crystal  method  valence offset (film less substrate) [eV]
CdO (100) on a La<sub>4</sub>Ti<sub>3</sub>O<sub>12</sub> (10-14) substrate  ML-r2SCAN+rVV10 with HSE06 band edges  0.28